Neural-network predictions for materials that may not exist:

crystal; functional; remark; formation energy [eV atom⁻¹]
amorphous Ti0.71B0.29 alloy (2.424 g/cm3); ML-r2SCAN+rVV10; a learned potential made the glass; -0.13
amorphous Te27In11Se62; ML-r2SCAN+rVV10; a learned potential made the glass; -0.09
a-Ti0.79Nb0.14Ta0.07O2.1; ML-r2SCAN+rVV10; a learned potential made the glass; -3.22
amorphous Co0.92Sc0.08 alloy; ML-r2SCAN meta-GGA; a learned potential made the glass; 0.04